Q: What does ML-r2SCAN give for Ni2PtMn2Zn2 [C2/m]?
A: The universal anisotropic index is 2.55.

Q: What does ML-r2SCAN give for ZrMoSb [P-4m2]?
A: The universal anisotropic index is 0.65.

Q: What does ML-r2SCAN give for Nd5B2Si5 [P4/ncc]?
A: The universal anisotropic index is 0.176.

Task: estimate the ML-r2SCAN result for As4CuZn4 [I4/mmm].
Answer: universal anisotropic index 1.29

Q: What does ML-r2SCAN give for LaMn2Al2Zn2 [P4_2/mnm]?
A: The universal anisotropic index is 0.33.

Task: estimate the ML-r2SCAN result for SrBi(ZrO3)2 [C2/c].
Answer: universal anisotropic index 0.89

Task: estimate the ML-r2SCAN+rVV10 result for In4SbN3 [P-43m].
Answer: universal anisotropic index 1.05

Task: estimate the ML-r2SCAN result for SrCa2TeO6 [P2_1/c].
Answer: universal anisotropic index 0.32

Task: estimate the ML-r2SCAN result for Lu2GeS4 [Pnma].
Answer: universal anisotropic index 0.46

Task: estimate the ML-r2SCAN+U result for La2ScVO6 [P2_1/c].
Answer: universal anisotropic index 0.134

Q: What does ML-r2SCAN give for Sr2RhSn [P4/mmm]?
A: The universal anisotropic index is 0.77.

Q: What does ML-r2SCAN give for H5SbO5 [C2/m]?
A: The universal anisotropic index is 3.5.

Q: What does ML-r2SCAN give for La4NS3I3 [P6_3mc]?
A: The universal anisotropic index is 0.265.

Task: estimate the ML-r2SCAN result for AgGa5Te4S4 [P-42m].
Answer: universal anisotropic index 1.06

Q: What does ML-r2SCAN give for Ti12Al14In3Rh3 [Cm]?
A: The universal anisotropic index is 0.253.

Task: estimate the ML-r2SCAN result for TaOs [Pm-3m].
Answer: universal anisotropic index 0.230

Task: estimate the ML-r2SCAN+U result for MnTeO2 [R-3m].
Answer: universal anisotropic index 2.40

Q: What does ML-r2SCAN give for Ti2RhPt9 [P4/mmm]?
A: The universal anisotropic index is 0.31.

Task: estimate the ML-r2SCAN result for BiSnIrO6 [P-31c].
Answer: universal anisotropic index 0.76

Q: What does ML-r2SCAN give for Ca2Se4GeBi3 [P-4m2]?
A: The universal anisotropic index is 2.9.

Task: estimate the ML-r2SCAN result for Ti3VIn8Au4 [I-4].
Answer: universal anisotropic index 0.40

Task: estimate the ML-r2SCAN result for Rh2Ga5Mg [I4/mmm].
Answer: universal anisotropic index 0.88

Q: What does ML-r2SCAN give for YbHoRu2Ge2 [P4mm]?
A: The universal anisotropic index is 0.77.

Task: estimate the ML-r2SCAN result for ScTa5Nb4GeC7 [P-6m2].
Answer: universal anisotropic index 0.165

Q: What does ML-r2SCAN+U give for BaSrLaTeO6 [P-1]?
A: The universal anisotropic index is 0.35.

Q: What does ML-r2SCAN+rVV10 give for Ge8H8Br2CoN2S2 [C2/c]?
A: The universal anisotropic index is 1.63.

Q: What does ML-r2SCAN+rVV10 give for Ba2Mg3AgBi4 [Cmme]?
A: The universal anisotropic index is 0.34.

Q: What does ML-r2SCAN+rVV10 give for TiNbTe4 [P2/m]?
A: The universal anisotropic index is 1.74.

Task: estimate the ML-r2SCAN result for YTi2Ni3 [Immm].
Answer: universal anisotropic index 0.65

Task: estimate the ML-r2SCAN result for WTeO6 [P2_1/c].
Answer: universal anisotropic index 1.04

Q: What does ML-r2SCAN give for Y2N [I4_1/amd]?
A: The universal anisotropic index is 0.149.

Task: estimate the ML-r2SCAN+rVV10 result for CaLaBiTe4 [P2/m].
Answer: universal anisotropic index 1.03